Estimates, from a fitted model

# ML-estimated band-gap energy [electron-volts]; ML-estimated enthalpy of formation ΔH_f [eV per atom]; ML-estimated room-temperature thermal conductivity [W/(m K)]
Cu₁.₅₈Ni₀.₄₂O is 2.30 -0.69 3.94
Hg₂Rb₂Sb₂Se₉Te is 1.62 -0.45 0.351
BiHI4O12 is 3.46 -0.52 0.87
Sm₃IO₄ is 4.42 -3.52 2.80
Sc0.06Dy0.94VO4 (I41/amd) is 3.69 -3.19 7.4
Na₂In₂SiSe₆ is 2.64 -0.86 0.94
Cd₃.₉₆Zn₀.₀₄GeSe₆Cu₀.₀₀₅ is 1.75 -0.58 1.31
GdCl0.85OF0.15 is 5.72 -3.53 2.35
Sr₄KAl₂B₈Br₃O₁₈ is 5.75 -2.91 2.11
Al₂GePbSe₆ is 2.03 -0.71 0.71
Zn2AsN3 (P63mc) is 2.83 -0.19 16.4
Rb₃Sr₃CaBi₃S₁₀ is 1.73 -1.42 0.64
Ca₂MgMoO₆ is 2.75 -2.89 3.31
Na₀.₉₇Rb₀.₀₃NO₃ is 4.25 -0.98 1.98
TlGa₁.₅Co₀.₅S₄ is 2.10 -0.68 0.98
Lu₂SiS₅ is 2.88 -1.73 2.00